amorphous 63Al2O3·22.2La2O3·14.8HfO2 by ML-r2SCAN (remark: a learned potential made the glass) → static relative permittivity 13.5